According to an ML model of the bands' velocities (r²SCAN, with PBEsol's spin-orbit correction), SrEuAs2 (P-62m, #189) has a r2SCAN plasma frequency of 1.29 eV.
According to ML-HSE06 hybrid DFT, SrCa7Mn7TiO23 (P1) has a predicted E_g of 0.00 eV.
At the ML-r2SCAN meta-GGA level, MgIn2GeN4 (I-4, #82) shows a formation energy of -0.38 eV atom⁻¹.
According to ML-r²SCAN+U, SnWO4 (I41md, #109) has an effective hole mass of 1.36 m_0.